According to ML-hybrid DFT (HSE06), hexagonal C12Cr4Lu9Sc3 in P63/mmc has an estimated bandgap energy of 0.0 eV. At the ML-hybrid DFT (HSE06) level, rhombohedral BrCsK8 in R-3m shows an estimated bandgap energy of 0.0 eV. According to ML-hybrid DFT (HSE06), monoclinic AgF5Zn2 in C2/m has an estimated bandgap energy of 3.7 eV. According to ML-HSE06+D3, rhombohedral As2Ca2Mg2Te in R-3m has an estimated bandgap energy of 2.0 eV. At the ML-hybrid DFT (HSE06) level, Hg(NH3)2F2 in C2 shows an estimated bandgap energy of 4.3 eV. According to ML-hybrid DFT (HSE06), monoclinic As5Ca2CuMg3Ra2 in C2/c has an estimated bandgap energy of 1.3 eV. According to ML-hybrid DFT (HSE06), orthorhombic LaLiN4Zr2 in Cmcm has an estimated bandgap energy of 1.0 eV. According to ML-hybrid DFT (HSE06), triclinic CrMnO8P2 in P1 has an estimated bandgap energy of 2.5 eV. According to ML-hybrid DFT (HSE06), triclinic Cs7Mg3P16TaTe3 in P1 has an estimated bandgap energy of 2.1 eV. At the ML-HSE06+D3 level, tetragonal HgIn2P4Sn in I-4 shows an estimated bandgap energy of 0.9 eV. At the ML-hybrid DFT (HSE06) level, monoclinic F2Mo2S5 in Cm shows an estimated bandgap energy of 2.3 eV. According to ML-hybrid DFT (HSE06), SrB2O3(OH)2 in P31m has an estimated bandgap energy of 7.4 eV. According to ML-hybrid DFT (HSE06), RbK3(SeO4)2 in P-3m1 has an estimated bandgap energy of 6.0 eV. According to ML-G0W0 with spin-orbit coupling, orthorhombic O6STi2Tl6 in Pmmn has an estimated bandgap energy of 2.3 eV. At the ML-hybrid DFT (HSE06) level, monoclinic AuBr2Cl3I2Rb8 in C2/m shows an estimated bandgap energy of 4.4 eV. According to ML-G0W0 with spin-orbit coupling, Y3AlS6 in Cmc21 has an estimated bandgap energy of 3.8 eV. At the ML-hybrid DFT (HSE06) level, monoclinic HfLiMnO4 in Pc shows an estimated bandgap energy of 2.8 eV. According to ML-hybrid DFT (HSE06), trigonal Bi2Sn3 in P-3m1 has an estimated bandgap energy of 0.0 eV. According to ML-DD-r2SCANH with spin-orbit coupling, GdAg3Si2O7 in P63/m has an estimated bandgap energy of 4.2 eV. According to ML-hybrid DFT (HSE06), monoclinic Ba2CuP2 in C2/m has an estimated bandgap energy of 0.3 eV. According to ML-DD-r2SCANH with spin-orbit coupling, triclinic Se30W7 in P1 has an estimated bandgap energy of 1.7 eV. At the ML-hybrid DFT (HSE06) level, hexagonal MoS8Ta3 in P63/mmc shows an estimated bandgap energy of 0.0 eV. At the ML-hybrid DFT (HSE06) level, monoclinic LaLiO6TaY in Pc shows an estimated bandgap energy of 5.9 eV. At the ML-hybrid DFT (HSE06) level, hexagonal As3BO12Sc2 in P63/m shows an estimated bandgap energy of 6.3 eV. At the ML-hybrid DFT (HSE06) level, trigonal Cl6CoFe7MnMo4N7NiS6Se2 in P3 shows an estimated bandgap energy of 1.2 eV. At the ML-hybrid DFT (HSE06) level, monoclinic Se3SnTl2 in P21/c shows an estimated bandgap energy of 1.5 eV. At the ML-evGW0 level, tetragonal GeK2MgTe4 in I-4 shows an estimated bandgap energy of 2.3 eV. According to ML-hybrid DFT (HSE06), hexagonal Mo3N6Sc2 in P63/mcm has an estimated bandgap energy of 0.5 eV. According to ML-hybrid DFT (HSE06), rhombohedral Na4Np3Pt6PuS2 in R-3m has an estimated bandgap energy of 0.0 eV. According to ML-hybrid DFT (HSE06), orthorhombic Ba2O7Ta2 in Imma has an estimated bandgap energy of 4.3 eV. According to ML-hybrid DFT (HSE06), trigonal AuBe35O36 in P3m1 has an estimated bandgap energy of 1.9 eV. At the ML-hybrid DFT (HSE06) level, orthorhombic K2O4Te in Pbam shows an estimated bandgap energy of 3.7 eV.